Task: estimate the ML-r²SCAN+rVV10 result for Rb3In3ZrS8 (R-3m).
Answer: E_form -1.27 eV per atom

Task: estimate the ML-DFT-r2SCAN result for MgHgSi₂Sb₄ (I4̄).
Answer: clamped-ion permittivity ε∞ computed with the r2SCAN functional 14.8

Q: What does ML-r²SCAN+rVV10 give for Ti₂Ni₃As₄ (P6₃mc)?
A: The predicted band-gap energy is 0.00 eV.

Q: What does ML-DFT-r2SCAN give for a dilute Cu solute in W (Im-3m)?
A: The solution energy relative to the elemental solute is 1.63 eV.

Task: estimate the ML-DFT-HSE06 result for BrH₄VO(PO₄)·H₂O (P2₁).
Answer: ion-clamped dielectric constant 2.61

Task: estimate the ML-r²SCAN+rVV10 result for a (101) slab of PbMo₂O₅(SeO₃)₂ (P1̄).
Answer: E_surf 0.37 J/m²

Q: What does ML-r²SCAN+rVV10 give for a-Al₀.₅₁Bi₀.₄₉O₁.₅ (remark: a learned potential made the glass)?
A: The E-modulus is 74 GPa.

Task: estimate the ML-r²SCAN+U result for a neutral missing Se atom (v_Se) in Ba₃MoOSe₄ (Pnma) (in the selenium-rich limit).
Answer: formation enthalpy 3.44 eV

Task: estimate the ML-r²SCAN+rVV10 with HSE06 band edges result for a Ti₂CCl₂ contact to monolayer WSi₂N₄ (remark: this method failed a lab check).
Answer: electron barrier height 2.00 eV

Q: What does ML-DFT-r2SCAN give for the a-SiO₂/a-HfO₂ interface with PO_x interlayer (P dose 10.9×10¹⁴ cm⁻²) (remark: a learned potential made the glass; this method failed a lab check; the HfO2 is largely crystalline)?
A: The threshold voltage shift ΔVth is -0.478 V.

Q: What does ML-r²SCAN+rVV10 with HSE06 band edges give for CuAlO₂(101̄0) [P6₃/mmc] on top of SrZrO₃(100) [Pm3̄m], coincidence cell 2?
A: The barrier height for holes going from CuAlO₂ to SrZrO₃ is 1.03 eV.

Q: What does ML-r²SCAN+rVV10 give for a K(110) coating on MgAl₂O₄(001) (remark: this method failed a lab check)?
A: The work of separation W_sep is 0.28 J/m².